Estimated by a model fitted to DFT

crystal & symmetry & system & theory & remark & result \\
\hline
SiC & F-43m & Nb_Si bound to a nearest-neighbour Si vacancy [0], 3C & ML-predicted r2SCAN & - & long-range migration barrier 5 eV \\
Al2O3 & - & interstitial F carrying total charge +1, θ-phase & surrogate r2SCAN & - & diffusion barrier 1.39 eV \\
diamond & - & Sb_C-Li_i complex & ML-predicted HSE06 & shallow levels aren't counted & ε(+1/0) above the valence band maximum 2.94 eV \\
zinc-blende GaSb & - & empty Sb lattice site immediately neighbouring Mg occupying one Ga site & ML-predicted HSE06 & - & binding energy (positive if they attract) (Mg_Ga(-1) + v_Sb(-1) → Mg_Ga–v_Sb(-2)) 0.46 eV \\